Predictions of a model fitted to DFT for real and hypothetical materials (not simulated directly).

Calculations on HPaSe$_{2}$ (R3m, rhombohedral) with ML-HSE06 yield a predicted minimum direct band gap with spin-orbit coupling of 2.10 eV.
With ML-HSE06, we obtain for Ba$_{2}$BrP (P4mm, tetragonal) a predicted minimum direct band gap with spin-orbit coupling of 1.61 eV.
With ML-r2SCAN+rVV10, we obtain for BaBiIn (P3m1, trigonal) a predicted minimum direct band gap with spin-orbit coupling of 0.35 eV.
Calculations on Ba$_{2}$Br$_{5}$Cl$_{2}$Tl$_{3}$ (I4/mmm, tetragonal) with ML-r2SCAN+rVV10 yield a predicted minimum direct band gap with spin-orbit coupling of 3.54 eV.
With ML-HSE06, we obtain for AgCl$_{4}$Cs$_{2}$Li (P4mm, tetragonal) a predicted minimum direct band gap with spin-orbit coupling of 4.69 eV.
Calculations on Ge$_{2}$H$_{3}$O$_{15}$P$_{3}$Si (P2$_{1}$, monoclinic) with ML-r2SCAN yield a predicted minimum direct band gap with spin-orbit coupling of 5.15 eV.
Calculations on Ge$_{3}$Lu$_{10}$O$_{21}$Pb$_{3}$ (C2/m, monoclinic) with ML-HSE06 yield a predicted minimum direct band gap with spin-orbit coupling of 2.27 eV.
With ML-r2SCAN, we obtain for BaTa$_{2}$O$_{6}$ (barium metatantalate) (C2/c, monoclinic) a predicted minimum direct band gap with spin-orbit coupling of 3.99 eV.
Calculations on Hg$_{2}$In$_{2}$Pb$_{4}$Se$_{12}$Zn$_{3}$ (F222, orthorhombic) with ML-HSE06 yield a predicted minimum direct band gap with spin-orbit coupling of 1.37 eV.
With ML-GW (G0W0@r2SCAN), we obtain for As$_{4}$CdIn$_{4}$S (R3m, rhombohedral) a predicted minimum direct band gap with spin-orbit coupling of 0.40 eV.
With ML-r2SCAN+rVV10, we obtain for CsBiMgI6 (P312) a predicted minimum direct band gap with spin-orbit coupling of 2.08 eV.
With ML-HSE06, we obtain for AlNbO$_{6}$Pt (Fd$\bar{3}$m, cubic) a predicted minimum direct band gap with spin-orbit coupling of 3.32 eV.
With ML-HSE06, we obtain for K2SnSe2 (Immm) a predicted minimum direct band gap with spin-orbit coupling of 1.80 eV.
With ML-r2SCAN+rVV10, we obtain for AlLa$_{3}$MgSe$_{7}$ (P6$_{3}$, hexagonal) a predicted minimum direct band gap with spin-orbit coupling of 2.39 eV.
Calculations on Ag$_{2}$HgO$_{7}$V$_{2}$ (Cc, monoclinic) with ML-GW (G0W0@r2SCAN) yield a predicted minimum direct band gap with spin-orbit coupling of 3.14 eV.
With ML-HSE06, we obtain for O$_{13}$Re$_{2}$Se$_{2}$ (Pba2, orthorhombic) a predicted minimum direct band gap with spin-orbit coupling of 4.13 eV.
With ML-r2SCAN+rVV10, we obtain for RbPaOBr4 (C2/m) a predicted minimum direct band gap with spin-orbit coupling of 2.31 eV.
Calculations on Al$_{3}$CuO$_{5}$ (C2/m, monoclinic) with ML-r2SCAN yield a predicted minimum direct band gap with spin-orbit coupling of 2.60 eV.
With ML-HSE06, we obtain for La3Tb3Cu2Sn2S14 (P41) (remark: 4f levels left out) a predicted minimum direct band gap with spin-orbit coupling of 2.25 eV.
Calculations on InO$_{6}$SmTe (P$\bar{3}$1c, trigonal) with ML-r2SCAN (remark: 4f levels left out) yield a predicted minimum direct band gap with spin-orbit coupling of 3.63 eV.
Calculations on La$_{2}$N$_{4}$Ra$_{3}$ (C2/m, monoclinic) with ML-HSE06 yield a predicted minimum direct band gap with spin-orbit coupling of 0.53 eV.
Calculations on CsSb (cesium monoantimonide) (P2$_{1}$/c, monoclinic) with ML-r2SCAN+rVV10 yield a predicted minimum direct band gap with spin-orbit coupling of 0.87 eV.
With ML-r2SCAN, we obtain for HfN$_{4}$Na$_{2}$U (P2/m, monoclinic) a predicted minimum direct band gap with spin-orbit coupling of 1.17 eV.
With ML-HSE06, we obtain for As$_{3}$IrS$_{6}$ (P2$_{1}$/m, monoclinic) a predicted minimum direct band gap with spin-orbit coupling of 1.27 eV.